Properties predicted by machine learning for possibly hypothetical materials (not calculations):

When orthorhombic Au5GaMg2 in No. 55 is calculated with ML-r2SCAN, the shear modulus G is 24 GPa.

When trigonal InMg2Sc3 in No. 164 is calculated with ML-r2SCAN, the shear modulus G is 36 GPa.